Crystal  Functional  Remark  Ideal work of separation [J m-2]
Mg₂PN₃(100) [Cmc2₁]/Sr₄P₂O(101) [I4/mmm]  ML-r²SCAN+rVV10  this method failed a lab check  1.11